Estimates for ideal, clean interfaces

P63/mcm Zr5Si3(10-10) on Fm-3m HgPo(110) by ML-r²SCAN+rVV10 → ideal work of separation 2.62 J/m^2
orthorhombic KAuO₂(001) with a cubic YH₂(111) overlayer by ML-r²SCAN+rVV10 (remark: this method failed a lab check: work of separation) → ideal work of separation 0.09 J/m^2
cubic Fe₄N(110) with a hexagonal YCu₅(101̄0) overlayer by ML-r²SCAN+rVV10 → ideal work of separation 2.88 J/m^2
rhombohedral KYS₂(101̄4) with a cubic Ir₃Ge₇(110) overlayer by ML-r²SCAN+rVV10 (remark: this method failed a lab check: work of separation) → ideal work of separation 0.84 J/m^2
cubic ZnSe(110) with a tetragonal Ba₂ZnN₂(101) overlayer by ML-r²SCAN+rVV10 → ideal work of separation 0.42 J/m^2
cubic BaF₂(110) with a cubic ScPtSb(110) overlayer by ML-r²SCAN+rVV10 → ideal work of separation 1.05 J/m^2
cubic Cu(111) with a hexagonal Zn(101̄0) overlayer by ML-r²SCAN+rVV10 → ideal work of separation 2.39 J/m^2
R-3m PdCoO2(0001) on R-3m CsICl2(12-32) by ML-r²SCAN+rVV10 (remark: this method failed a lab check: work of separation) → ideal work of separation 1.67 J/m^2